Estimates from a network trained on simulations for possibly hypothetical materials (not calculations).

When the Mg_{Cu} defect in CuSi₂P₃ (Cc, no. 9) is calculated with ML-HSE (remark: further charges may be stable), the transition level ε(0/1+) measured from the VBM is 0.9 eV.
When the F_{Se} defect in Cu₂CdGeTe₂Se₂ (Fmm2, no. 42) is calculated with ML-HSE (remark: further charges may be stable), the transition level ε(0/1+) measured from the VBM is 0.6 eV.
When the C_{O} defect in Ti₇TeO₁₆ (Cm, no. 8) is calculated with ML-r²SCAN with HSE06 band edges (remark: further charges may be stable), the transition level ε(0/1+) measured from the VBM is 2.2 eV.
When Si on Ga's site in In7GaP8 (F-43m) is calculated with ML-r²SCAN+rVV10 with HSE06 band edges (remark: further charges may be stable), the transition level ε(0/1+) measured from the VBM is 1.4 eV.
When the F_{Se} defect in 2H ε-GaSe is calculated with ML-r²SCAN+rVV10 with HSE06 band edges (remark: further charges may be stable), the transition level ε(0/1+) measured from the VBM is 0.7 eV.
When the Liᵢ defect in BaSrLiAgAs₂ (P-6m2, no. 187) is calculated with ML-HSE (remark: further charges may be stable), the transition level ε(0/1+) measured from the VBM is 0.8 eV.
When the Ba_{K} defect in palmierite (K₂Pb(SO₄)₂) is calculated with ML-r²SCAN with HSE06 band edges (remark: further charges may be stable), the transition level ε(0/1+) measured from the VBM is 5.1 eV.
When the V_{Te} defect in Cs₂AgNbTe₄ (Fddd, no. 70) is calculated with ML-DD-RSH-CAM (remark: further charges may be stable), the transition level ε(0/1+) measured from the VBM is 1.1 eV.
We ran ML-HSE on the Fe_{Zn} defect in ZnSe (F-43m, no. 216) (remark: further charges may be stable) and found that its transition level ε(0/1+) measured from the VBM is 0.4 eV.
When Se on Sb's site in K3Sb (Fm-3m) is calculated with ML-r²SCAN+rVV10 with HSE06 band edges (remark: further charges may be stable), the transition level ε(0/1+) measured from the VBM is 1.5 eV.
We ran ML-HSE on the F_{Se} defect in Hf₇ZrSe₄S₁₂ (P2/c, no. 13) (remark: further charges may be stable) and found that its transition level ε(0/1+) measured from the VBM is 1.4 eV.
When the Ni_{Ca} defect in grossular garnet Ca₃Al₂Si₃O₁₂ is calculated with ML-DD-RSH-CAM (remark: further charges may be stable), the transition level ε(0/1+) measured from the VBM is 2.2 eV.
We ran ML-DD-RSH-CAM on Si on N's site in MgSiN2 (I-42d) (remark: further charges may be stable) and found that its transition level ε(0/1+) measured from the VBM is 2.6 eV.
We ran ML-DD-RSH-CAM on the V_{N} defect in Ga₅C₃N (P6₃/mmc, no. 194) (remark: further charges may be stable) and found that its transition level ε(0/1+) measured from the VBM is 1.8 eV.
When the V_{N} defect in K₃W₂N₅ (I4₁, no. 80) is calculated with ML-HSE (remark: further charges may be stable), the transition level ε(0/1+) measured from the VBM is 2.3 eV.
We ran ML-DD-RSH-CAM on As on Se's site in Ge4Se9 (Pca21) (remark: further charges may be stable) and found that its transition level ε(0/1+) measured from the VBM is 1.1 eV.
We ran ML-r²SCAN with HSE06 band edges on Cl on O's site in LuNbO4 (C2/c) (remark: further charges may be stable) and found that its transition level ε(0/1+) measured from the VBM is 3.8 eV.
When the Te_{I} defect in DyBi₂O₄I (P4/mmm, no. 123) is calculated with ML-HSE (remark: further charges may be stable; 4f levels left out), the transition level ε(0/1+) measured from the VBM is 0.5 eV.
We ran ML-HSE on the Sr_{Cu} defect in PbYCuSe₃ (Cmcm, no. 63) (remark: further charges may be stable) and found that its transition level ε(0/1+) measured from the VBM is 1.8 eV.
When the Mo_{Ta} defect in Sr₂AlTaO₆ (I4/m, no. 87) is calculated with ML-HSE (remark: further charges may be stable), the transition level ε(0/1+) measured from the VBM is 3.2 eV.
We ran ML-HSE on the Br_{S} defect in HfS₂ (R-3m, no. 166) (remark: further charges may be stable) and found that its transition level ε(0/1+) measured from the VBM is 1.8 eV.
We ran ML-DD-RSH-CAM on the Fe_{Zr} defect in BaZrO₃ (C2/c, no. 15) (remark: further charges may be stable) and found that its transition level ε(0/1+) measured from the VBM is 1.4 eV.
We ran ML-r²SCAN with HSE06 band edges on the Cu_{Zn} defect in Rb₂ZnH₄ (Pnma, no. 62) (remark: further charges may be stable) and found that its transition level ε(0/1+) measured from the VBM is 2.5 eV.
When the Co_{Cu} defect in Cu₂CdSiTe₂Se₂ (Fmm2, no. 42) is calculated with ML-HSE (remark: further charges may be stable), the transition level ε(0/1+) measured from the VBM is 0.6 eV.